A fitted model's guesses for possibly hypothetical materials (not calculations):

We ran ML-r²SCAN+rVV10 on a CdS(0001)B (P6_3mc)/Sr2GeSe4(100) (Ama2) junction (remark: this method failed a lab check) and found that its work of separation is 0.77 J/m².
When LiBaC12 (R32) is calculated with ML-DFT-HSE06, the predicted band gap is 0.00 eV.